These notes report only estimates from a machine-learned model of what the named methods would give, not calculations or measurements. Some random noise has been added.

For a single sulfur interstitial at the boundary between SiGe(110) and a film of niobium-germanium (remark: an idealized interface), the ML-predicted DFT-r2SCAN segregation energy (best interface site versus semiconductor bulk, negative values favour pile-up) is -3.24 eV.
Within the ML-predicted DFT-HSE06 approximation, the E_b (neutral defects, energy cost of separating the pair) for an Ag interstitial next to a vanadium atom occupying a Si lattice site in zinc-blende SiGe (chemically ordered alloy) takes the value about 2.1 eV.
If you need the dopant segregation energy for a substitutional antimony atom sitting between the titanium trialuminide film and the silicon(001) surface (remark: an idealized interface), ML-predicted DFT-r2SCAN gives about -0.6 eV.
Within ML-predicted DFT-r2SCAN, the segregation energy per dopant atom for a substitutional carbon atom at the interface of amorphous tin dioxide on silicon(001) (remark: an idealized interface; a learned potential made the glass) comes to -1.8 eV.
In the case of phosphorus occupying one Ge site in the interfacial region of amorphous Zr₀.₈Sc₀.₂O₁.₉/germanium(001) (remark: an idealized interface; a learned potential made the glass), the segregation energy per dopant atom from ML-predicted DFT-r2SCAN is -1.3 eV.
The short answer is that the ML-predicted DFT-HSE06 binding energy Eb for neutral pair from neutral constituents (isolated defects minus complex) for the (Cu_Si + Ta_Ge) complex in zinc-blende SiGe (ordered alloy phase) is 1.7 eV.
ML-predicted r2SCAN+rVV10 | an overlayer of palladium(001) on fluorite-type cadmium fluoride (111) with chlorine at an areal density of 8.8 nm^-2 at the buried interface (remark: this method failed a lab check: a work of adhesion's change between two substrates) | work of separation | 0.40 J/m2
Property: relaxed interfacial work of separation; system: Cu₃Au(111) in contact with rock salt-type strontium oxide (001) across an interface containing 5.3e14 hydrogen atoms per square centimetre (remark: not checked against measurements); ML-predicted DFT-r2SCAN value: about 0.8 J/m2.
ML-predicted DFT-r2SCAN predicts the work of separation for tungsten(110) on Co-terminated FeSi-type cobalt monosilicide (111) with an amount of oxygen equivalent to 1/2 ML trapped beneath the film (remark: not checked against measurements) to be 1.6 J/m2.
Within ML-predicted DFT-r2SCAN, the solute segregation energy (energy with the dopant at its preferred interface site less that with it in the semiconductor) for beryllium on the Si sublattice at the interface that silicon(001) forms with scandium (remark: an idealized interface) comes to about -1.7 eV.
Next is arsenic on the Ge sublattice at the junction of amorphous Al₀.₈Y₀.₂O₁.₅ and germanium(001) (remark: an idealized interface; a learned potential made the glass), where ML-predicted DFT-r2SCAN puts the interface segregation energy at about -0.1 eV.
Evaluating the minimum segregation energy (interface minus semiconductor interior, at the most favourable site) for a substitutional carbon atom at the plane of contact between lanthanum and silicon(110) (remark: an idealized interface) with ML-predicted DFT-r2SCAN gives about -1.3 eV.
ML-predicted r2SCAN+rVV10 puts the relaxed film-substrate work of separation for tungsten(110) on aluminium diboride-type scandium diboride (10-11) with nitrogen impurities at 8.4e14 cm⁻² between them (remark: this method has passed no lab check, and failed one on pairs that react) at 3.54 J/m2.
ML-predicted DFT-r2SCAN relaxed work of adhesion for nickel monoaluminide (110) on molybdenum disilicide-type tungsten disilicide (001) with 6.1 atoms of chlorine per square nanometre between them (remark: not checked against measurements): 0.0 J/m2.
Result for one chromium atom in an interstitial position at the buried interface of Hf₂Pd-covered silicon(001) (remark: an idealized interface), ML-predicted DFT-r2SCAN level, interface segregation energy (referenced to the dopant inside the semiconductor, negative if the best interface site attracts it): -2.27 eV.
In the ML-predicted DFT-r2SCAN description of La₃Sn₇ (relaxed from COD 1563210) on germanium(001) with an interstitial zinc atom at the interface (remark: an idealized interface), the segregation energy (best interface site versus semiconductor bulk, negative values favour pile-up) is -1.7 eV.
